Properties predicted by machine learning for possibly hypothetical materials (not simulated directly)

Crystal & Space group & Case & Method & Remark & Acceptor level (0/-) above E$_v$ [eV] \\
\hline
NaGa$_3$As$_2$Se$_2$ & P-4m2 & Na vacancy & ML-r2SCAN with HSE06 band edges & further charges may be stable & 0.17 \\
Ca3GaAs3 & Pnma & interstitial As & ML-r2SCAN with HSE06 band edges & further charges may be stable & 0.51 \\
CdZn4Se4S & Imm2 & Li on Zn's site & ML-r2SCAN with HSE06 band edges & further charges may be stable & 0.10 \\
Ag2Rh2Se3S & C2 & Rh vacancy & ML-r2SCAN with HSE06 band edges & further charges may be stable & 0.42 \\
Ba2TiO4 & P21/c & Cr on Ti's site & ML-HSE & further charges may be stable & 4.31 \\
TiTaS$_6$ & P-1 & N substitutional on S & ML-HSE & further charges may be stable & 0.69 \\
Te$_4$Ru$_3$S$_2$ & Fddd & Te vacancy & ML-HSE & further charges may be stable & 0.55 \\
CaH$_2$V$_2$O$_7$ & C2/c & Li substitutional on Ca & ML-DD-RSH-CAM & further charges may be stable & 2.68 \\